Estimated by a model fitted to DFT

crystal, symmetry, system, functional, remark, result
alpha-alumina, -, Cd–In complex (Cd(Al)–In(Al)), surrogate hybrid DFT (HSE06), shallow levels aren't counted, transition level ε(+/0) measured from the VBM 0.53 eV
wurtzite zinc oxide, -, Nb–Cr complex (Nb(Zn)–Cr(i)), estimated hybrid DFT (HSE06), shallow levels aren't counted, transition level ε(3+/2+) measured from the VBM 1.54 eV
boron nitride, No. 216, Ag–Na complex (Ag(B)–Na(B)), ML-estimated hybrid DFT (HSE06), shallow levels aren't counted, transition level ε(3−/4−) measured from the VBM 3.84 eV
bixbyite indium oxide, -, As–H complex (As(O)–H(i)), estimated hybrid DFT (HSE06), shallow levels aren't counted, transition level ε(4+/2+) measured from the VBM 1.2 eV
diamond cubic silicon, No. 227, C–Cl complex (C(i)–Cl(i)), surrogate hybrid DFT (HSE06), shallow levels aren't counted, transition level ε(+/0) measured from the VBM 0.46 eV
CaF2, Fm-3m, Lu on Ca's site next to Mg on Ca's site, estimated hybrid DFT (HSE06), shallow levels aren't counted, transition level ε(+/0) measured from the VBM 8.62 eV
monoclinic ZrO2, P21/c, Ga on Zr's site next to W on Zr's site, surrogate hybrid DFT (HSE06), shallow levels aren't counted, transition level ε(0/−) measured from the VBM 3.77 eV
α-quartz silica, No. 154, Zr–N complex (Zr(Si)–N(i)), ML-predicted hybrid DFT (HSE06), shallow levels aren't counted, transition level ε(+/0) measured from the VBM 2.68 eV
4H-silicon carbide, -, As–S complex (As(Si)–S(C)), estimated hybrid DFT (HSE06), shallow levels aren't counted, transition level ε(3+/2+) measured from the VBM 1.29 eV
o-hafnium oxide, No. 29, B–Cr complex (B(Hf)–Cr(i)), ML-estimated hybrid DFT (HSE06), shallow levels aren't counted, transition level ε(2−/3−) measured from the VBM 5.29 eV
HfZrO4, Pc, "Ca on Hf's site next to W on Hf's site, an ordered alloy", ML-hybrid DFT (HSE06), shallow levels aren't counted, transition level ε(5−/6−) measured from the VBM 5.57 eV
zinc-blende indium phosphide, No. 216, Ti–F complex (Ti(In)–F(i)), estimated hybrid DFT (HSE06), shallow levels aren't counted, transition level ε(2+/0) measured from the VBM 0.06 eV
β-silicon nitride, No. 176, Ti–N complex (Ti(Si)–N(i)), ML-hybrid DFT (HSE06), shallow levels aren't counted, transition level ε(2−/3−) measured from the VBM 4.12 eV
beta-Ga2O3, C2/m, Zn on Ga's site next to interstitial O, surrogate hybrid DFT (HSE06), shallow levels aren't counted, transition level ε(0/−) measured from the VBM 2.09 eV
wurtzite AlN, P63mc, S on N's site next to Si on N's site, ML-estimated hybrid DFT (HSE06), shallow levels aren't counted, transition level ε(3+/2+) measured from the VBM 0.67 eV
cubic boron arsenide, -, Y–vacancy complex (Y(B)–Va(As)), estimated hybrid DFT (HSE06), shallow levels aren't counted, transition level ε(+/0) measured from the VBM 0.61 eV
wurtzite BeO, P63mc, As on Be's site next to interstitial Cl, ML-hybrid DFT (HSE06), shallow levels aren't counted, transition level ε(2−/4−) measured from the VBM 8.84 eV
rutile tin dioxide, No. 136, C–Nb complex (C(O)–Nb(Sn)), ML-hybrid DFT (HSE06), shallow levels aren't counted, transition level ε(5+/3+) measured from the VBM 1.23 eV
cubic yttrium oxide, No. 206, C–F complex (C(Y)–F(O)), surrogate hybrid DFT (HSE06), shallow levels aren't counted, transition level ε(0/2−) measured from the VBM 4.34 eV
hexagonal lanthanum oxide, -, In dopant on a La site next to vanadium in an interstitial position, ML-hybrid DFT (HSE06), shallow levels aren't counted, transition level ε(2+/+) measured from the VBM 3.27 eV
wurtzite GaN, P63mc, Mg on Ga's site next to interstitial Cl, ML-hybrid DFT (HSE06), shallow levels aren't counted, transition level ε(−/2−) measured from the VBM 3.04 eV
zinc-blende gallium arsenide, -, Ta–F complex (Ta(Ga)–F(i)), ML-estimated hybrid DFT (HSE06), shallow levels aren't counted, transition level ε(+/0) measured from the VBM 0.91 eV
α-tin monoxide, No. 129, Sr–Cl complex (Sr(Sn)–Cl(i)), ML-predicted hybrid DFT (HSE06), shallow levels aren't counted, transition level ε(+/−) measured from the VBM 0.41 eV
zinc-blende gallium phosphide, -, vacancy–Be complex (Va(P)–Be(i)), estimated hybrid DFT (HSE06), shallow levels aren't counted, transition level ε(+/−) measured from the VBM 1.32 eV